Estimated by a model fitted to DFT

formula  symmetry  system  theory  remark  result
alpha-Al2O3  R-3c  Fe_Al-Li_Al complex  ML-estimated HSE06  shallow levels aren't counted  thermodynamic charge transition level (+3/+2) from the valence band 0.08 eV
bixbyite Y2O3  -  1NN complex of the Li_i defect with substitutional I on the O site  ML-predicted HSE06  shallow levels aren't counted  transition level above valence band (+4/+3) 0.26 eV
polar orthorhombic HfO2  -  C_O substitution next to a Re_Hf substitution  ML-estimated HSE06  shallow levels aren't counted  0/-1 ionization level above the VBM 3.51 eV
zinc-blende GaSb  -  In_Ga-Sb_Ga pair  estimated HSE06  shallow levels aren't counted  transition level above valence band (+2/+1) 0.36 eV